These calculated values have been blurred a little, so none is exact.

The intergranular segregation free energy that approximate r²SCAN assigns to Pd with Cu in solid solution (750 K) is 0.0 eV.
Turning to Rh with Ni in solid solution (450 K), the approximate r²SCAN intergranular segregation free energy amounts to -0.16 eV.
The intergranular segregation free energy for Rh with O in solid solution (500 K), according to approximate r²SCAN, is -1.47 eV.
Approximate r²SCAN predicts the intergranular segregation free energy for Ag with Zn in solid solution (550 K) to be about -0.21 eV.
In this work, the intergranular segregation free energy for Co with Sb in solid solution (650 K) at the approximate r²SCAN level is about -0.84 eV.
Within approximate r²SCAN, the intergranular segregation free energy for Zr in Ti at 550 K comes to -0.1 eV.
As for Pt in Ir at 450 K, the intergranular segregation free energy with approximate r²SCAN comes out at -0.45 eV.
Checked the approximate r²SCAN intergranular segregation free energy for Ag with Pt in solid solution (450 K) and got -0.27 eV.
